Surrogate-model predictions

Formula & Theory & Remark & Work of separation [J/m²] \\
\hline
Rh(100) [Fm$\bar{3}$m] on PbTiO$_3$(100) [P4mm] & estimated r²SCAN+rVV10 & this method failed a lab check: work of separation & 1.82 \\
Pmmn CuTe(001) on P6/mmm YB2(10-11) & estimated r²SCAN+rVV10 & - & 1.17 \\
NbTe$_2$(20$\bar{1}$) [C2/m] on Ta$_6$S(001) [C2/c] & estimated r²SCAN+rVV10 & - & 2.18 \\
C2/m Ni3Sn4(001) on Pm-3m AuZn(111) & estimated r²SCAN+rVV10 & - & 1.96 \\